Values estimated by a neural network for real and hypothetical materials.

[ML-r2SCAN] Al in I4/mmm, dilute Au solute: heat of solution from its element = -0.35 eV
[ML-r2SCAN] gold in Fm-3m, isolated Bi impurity: heat of solution from its element = 0.75 eV
[ML-r2SCAN] Zr in P63/mmc, dilute Y solute: heat of solution from its element = 0.35 eV
[ML-r2SCAN+rVV10] elemental antimony in Cmce, isolated Y impurity: heat of solution from its element = -1.42 eV